Machine-learning estimates, not calculations

| Crystal | Theory | Remark | Work of separation [J/m²] |
|---|---|---|---|
| HfSi2(001) covered by Cu(100) | surrogate r²SCAN+rVV10 | - | 3 |
| Mo3Ge(100) covered by MgCu2(100) | surrogate r²SCAN+rVV10 | - | 3.7 |
| Fe(110) on top of B-ended ZrB2(0001) | surrogate r²SCAN+rVV10 | this method has passed no lab check, and failed one on pairs that react | 5.3 |
| V3S(110) covered by WSi2(110) | surrogate r²SCAN+rVV10 | - | 3.8 |
| ScB2(11-20) covered by Ni2Si(100) | surrogate r²SCAN+rVV10 | - | 4 |
| Ta(111) covered by Ru(0001) | surrogate r²SCAN+rVV10 | - | 5.1 |
| Al(110) covered by Ir(100) | surrogate r²SCAN+rVV10 | - | 6.2 |
| Ce(111) on top of Ti2N(110) | surrogate r²SCAN+rVV10 | this method has passed no lab check, and failed one on pairs that react | 2.9 |
| TaO2(100) covered by Mo2B(101) | surrogate r²SCAN+rVV10 | - | 2.4 |
| MgO(100) covered by CoGa(111) | surrogate r²SCAN+rVV10 | this method failed a lab check: work of separation | 0.9 |
| AlP(110) covered by NaTmS2(10-14) | surrogate r²SCAN+rVV10 | - | 0.9 |
| P-6m2 MoC(10-10) on R-3m NaTmS2(10-14) | surrogate r²SCAN+rVV10 | this method failed a lab check: work of separation | 1.3 |